Estimates for ideal, clean interfaces

formula & functional & remark & ideal work of separation [J/m²] \\
\hline
ErMg(111) on a FePt(100) substrate & estimated r²SCAN+rVV10 & - & 3.9 \\
Cr2AlC(0001) on a Pt2Te3(0001) substrate & estimated r²SCAN+rVV10 & - & 2.32 \\
I4/mmm HfH2(101) on Fm-3m KCl(100) & estimated r²SCAN+rVV10 & this method failed a lab check: work of separation & 0.26 \\
Sr(111) on Nb2O5(100) (B-type pentoxide structure) & estimated r²SCAN+rVV10 & this method failed a lab check: a work of adhesion's change between two substrates & 1.99 \\
BaAgSb(0001) on a BeO(11-20) substrate & estimated r²SCAN+rVV10 & - & 0.41 \\
CaAg(001) on a Mo3Ga(110) substrate & estimated r²SCAN+rVV10 & - & 2.41 \\
β-W(111) on a Ho(0001) substrate & estimated r²SCAN+rVV10 & - & 4.18 \\
ZnGeAs2(100) on an InS(100) substrate & estimated r²SCAN+rVV10 & - & 0.32 \\
TaAs(001) on a Hf(10-10) substrate & estimated r²SCAN+rVV10 & - & 4.43 \\
P6/mmm TaB2(0001) on Pm-3m LaAlO3(110) & estimated r²SCAN+rVV10 & this method failed a lab check: work of separation & 2.19 \\
CaMnO3(010) on a monoclinic BiVO4(010) substrate & estimated r²SCAN+rVV10 & - & 1.76 \\
PtS(110) on a CuGaO2(01-12) substrate & estimated r²SCAN+rVV10 & - & 0.75 \\
SnSb2Te4(0001) on a LaSeF(0001) substrate & estimated r²SCAN+rVV10 & - & 0.33 \\
Fm-3m GeTe(100) on Pbca PdSe2(001) & estimated r²SCAN+rVV10 & - & 0.55 \\
CaZrO3(010) on a NdS2(010) substrate & estimated r²SCAN+rVV10 & - & 1.18 \\
P63/mmc Hf(10-11) on P-3m1 MgBr2(0001) & estimated r²SCAN+rVV10 & this method failed a lab check: work of separation & 0.37 \\
TaRu(110) on a Cu3Al(021) substrate & estimated r²SCAN+rVV10 & - & 4.03 \\
P42/mnm MoO2(100) on P63/mmc Tl(10-10) & estimated r²SCAN+rVV10 & - & 0.78 \\
TaO2(100) on a K(110) substrate & estimated r²SCAN+rVV10 & - & 1.11 \\
BeS(110) on a SrZnO2(001) substrate & estimated r²SCAN+rVV10 & - & 1.43 \\
TiSi2(001) (C54 structure) covered by Pb(001) & estimated r²SCAN+rVV10 & this method has passed no lab check, and failed one on pairs that react & 1.28 \\
MoSi2(001) on a Ni3S2(01-12) substrate & estimated r²SCAN+rVV10 & - & 3.21 \\
hexagonal C(0001) on a Pt(100) substrate & estimated r²SCAN+rVV10 & - & 0.57 \\
Fm-3m VN(100) on Fd-3m YNi2(100) & estimated r²SCAN+rVV10 & - & 2.41 \\